Output of a DFT surrogate.

When a-Si-Ga-Te-Ge-Se (27 at.% Ga, 22 at.% Te, 10 at.% Ge and 6 at.% Se, balance Si) is calculated with ML-r²SCAN+D3 (remark: a learned potential made the glass), the estimated bandgap energy with band tails omitted is 1.43 eV.
We ran ML-hybrid DFT (HSE06) on amorphous aluminum silicon magnesium tantalum oxide (Si/(Al+Si+Mg+Ta) = 0.28, Mg/(Al+Si+Mg+Ta) = 0.23, Ta/(Al+Si+Mg+Ta) = 0.13) (remark: a learned potential made the glass) and found that its estimated gap with tail states is 5.28 eV.
When amorphous Sr58As23Al19 oxide is calculated with ML-DFT (r2SCAN) (remark: a learned potential made the glass), the estimated gap with tail states is 3.58 eV.
We ran ML-r²SCAN+D3 on a-Se-As-S-Ge (28 at.% As, 10 at.% S and 6 at.% Ge, balance Se) (remark: a learned potential made the glass) and found that its estimated bandgap energy with band tails omitted is 1.79 eV.
When amorphous silicon yttrium strontium oxide (Y/(Si+Y+Sr) = 0.25, Sr/(Si+Y+Sr) = 0.15) is calculated with ML-DFT (r2SCAN) (remark: a learned potential made the glass), the estimated gap with tail states is 4.60 eV.
We ran ML-hybrid DFT (HSE06) on amorphous Te22Ga24Si5Se33S16 (remark: a learned potential made the glass) and found that its estimated bandgap energy with band tails omitted is 1.85 eV.
When a-Ge-Te-Si-Ga-Se (26 at.% Te, 14 at.% Si, 13 at.% Ga and 12 at.% Se, balance Ge) is calculated with ML-hybrid DFT (HSE06) (remark: a learned potential made the glass), the estimated bandgap energy with band tails omitted is 1.59 eV.
When amorphous Si90Mg10 oxide is calculated with ML-DFT (r2SCAN) (remark: a learned potential made the glass), the estimated gap with tail states is 4.81 eV.
We ran ML-hybrid DFT (HSE06) on a-SiMgTiON (28 at.% Si, 7.4 at.% Mg, 3.5 at.% Ti, 42.1 at.% O and 18.9 at.% N) (remark: a learned potential made the glass) and found that its estimated gap with tail states is 3.32 eV.
We ran ML-r²SCAN+D3 on a-Ge-S-Ga-Te (31 at.% S, 16 at.% Ga and 9 at.% Te, balance Ge) (remark: a learned potential made the glass) and found that its estimated bandgap energy with band tails omitted is 1.41 eV.
When amorphous silicon tantalum aluminum oxide (Ta/(Si+Ta+Al) = 0.31, Al/(Si+Ta+Al) = 0.22) is calculated with ML-hybrid DFT (HSE06) (remark: a learned potential made the glass), the estimated gap with tail states is 4.93 eV.
We ran ML-DFT (r2SCAN) on amorphous silicon lanthanum aluminum titanium oxide (La/(Si+La+Al+Ti) = 0.34, Al/(Si+La+Al+Ti) = 0.15, Ti/(Si+La+Al+Ti) = 0.09) (remark: a learned potential made the glass) and found that its estimated gap with tail states is 3.66 eV.
We ran ML-DFT (r2SCAN) on amorphous Sc63Sb37 oxynitride with 40% N (remark: a learned potential made the glass) and found that its estimated gap with tail states is 2.34 eV.
When a-Te-Se-Sb-Ga (19 at.% Se, 10 at.% Sb and 4 at.% Ga, balance Te) is calculated with ML-hybrid DFT (HSE06) (remark: a learned potential made the glass), the estimated bandgap energy with band tails omitted is 1.21 eV.
When amorphous magnesium aluminum titanium oxide (Al/(Mg+Al+Ti) = 0.32, Ti/(Mg+Al+Ti) = 0.15) is calculated with ML-DFT (r2SCAN) (remark: a learned potential made the glass), the estimated gap with tail states is 3.43 eV.
When a-Te-Sc-S-Si (32 at.% Sc, 9 at.% S and 7 at.% Si, balance Te) is calculated with ML-hybrid DFT (HSE06) (remark: a learned potential made the glass), the estimated bandgap energy with band tails omitted is 2.05 eV.
We ran ML-DFT (r2SCAN) on amorphous tantalum yttrium oxide (Y/(Ta+Y) = 0.32) (remark: a learned potential made the glass) and found that its estimated gap with tail states is 3.79 eV.
We ran ML-hybrid DFT (HSE06) on a-SiAlON (32 at.% Si, 4.4 at.% Al, 49.6 at.% O and 14 at.% N) (remark: a learned potential made the glass) and found that its estimated gap with tail states is 5.02 eV.
We ran ML-DFT (r2SCAN) on amorphous magnesium aluminum silicon oxide (Al/(Mg+Al+Si) = 0.37, Si/(Mg+Al+Si) = 0.22) (remark: a learned potential made the glass) and found that its estimated gap with tail states is 4.01 eV.
When amorphous silicon yttrium lanthanum oxide (Y/(Si+Y+La) = 0.44, La/(Si+Y+La) = 0.1) is calculated with ML-hybrid DFT (HSE06) (remark: a learned potential made the glass), the estimated gap with tail states is 5.69 eV.
When amorphous Ge24Ga4Se43S29 is calculated with ML-r²SCAN+D3 (remark: a learned potential made the glass), the estimated bandgap energy with band tails omitted is 1.88 eV.
When amorphous Sb42Al36Mg22 oxide is calculated with ML-hybrid DFT (HSE06) (remark: a learned potential made the glass), the estimated gap with tail states is 4.07 eV.
We ran ML-hybrid DFT (HSE06) on amorphous Sb64Y21Sr15 oxide (remark: a learned potential made the glass) and found that its estimated gap with tail states is 3.93 eV.
When amorphous scandium yttrium magnesium oxide (Y/(Sc+Y+Mg) = 0.36, Mg/(Sc+Y+Mg) = 0.28) is calculated with ML-hybrid DFT (HSE06) (remark: a learned potential made the glass), the estimated gap with tail states is 4.88 eV.
When amorphous Si93Ti7 oxynitride with 18% N is calculated with ML-hybrid DFT (HSE06) (remark: a learned potential made the glass), the estimated gap with tail states is 3.56 eV.
We ran ML-hybrid DFT (HSE06) on a-Te-Sb-Si-S (13 at.% Sb, 11 at.% Si and 11 at.% S, balance Te) (remark: a learned potential made the glass) and found that its estimated bandgap energy with band tails omitted is 1.43 eV.
When a-AlGaTaON (21.5 at.% Al, 14.4 at.% Ga, 5.4 at.% Ta, 41.7 at.% O and 17 at.% N) is calculated with ML-DFT (r2SCAN) (remark: a learned potential made the glass), the estimated gap with tail states is 2.92 eV.
We ran ML-DFT (r2SCAN) on amorphous Al48Si22Mg18Sc12 oxide (remark: a learned potential made the glass) and found that its estimated gap with tail states is 4.24 eV.
We ran ML-hybrid DFT (HSE06) on amorphous Sr68Y32 oxide (remark: a learned potential made the glass) and found that its estimated gap with tail states is 4.01 eV.
When amorphous tantalum silicon yttrium oxide (Si/(Ta+Si+Y) = 0.25, Y/(Ta+Si+Y) = 0.22) is calculated with ML-DFT (r2SCAN) (remark: a learned potential made the glass), the estimated gap with tail states is 3.88 eV.
When amorphous As34Ge10Te56 is calculated with ML-r²SCAN+D3 (remark: a learned potential made the glass), the estimated bandgap energy with band tails omitted is 1.03 eV.
We ran ML-hybrid DFT (HSE06) on a-Ge-Se-As-Te (23 at.% Se, 21 at.% As and 20 at.% Te, balance Ge) (remark: a learned potential made the glass) and found that its estimated bandgap energy with band tails omitted is 1.51 eV.